Estimates, from a fitted model

# ML-estimated band gap [eV]; ML-estimated thermal conductivity λ [W/(m K)]; ML-estimated static dielectric constant; ML-estimated enthalpy of formation [eV/atom]
LiSbSe1.95S0.05, 0.77, 1.05, 42.1, -0.68
P21/c P4W, 0.23, 15.1, 17.9, -0.33
Fe2.29Si0.71S4, 1.04, 2.82, 13.4, -0.66
Ca1.97Mg0.03O4Si, 6.85, 3.48, 9.1, -3.43
InP0.9Sb0.1, 1.12, 14.0, 13.5, -0.32
Sr2TaLaS6, 1.77, 0.85, 28.8, -1.99
Ga1.2In0.8S3, 2.90, 1.59, 10.0, -0.91
Li2CuGe3O8, 3.33, 4.18, 8.3, -1.93
Si0.09Sn2.91N4, 1.80, 23.6, 17.3, -0.02
Ba0.8Pb1.2V2ZnO8, 2.68, 1.17, 16.9, -2.29
Rb2AgBiBr5.8I0.2, 2.12, 0.329, 13.1, -1.20
Sr2CaSO6, 5.55, 2.14, 11.8, -2.83
Sr3GeS5, 3.11, 1.18, 11.3, -1.79
Li4Ge0.8Sn0.2Se4, 2.44, 1.70, 8.4, -1.08
Zn2P0.3N0.7Cl, 2.83, 2.54, 9.7, -0.77
AgTb(PS3)2, 2.44, 1.25, 11.3, -0.86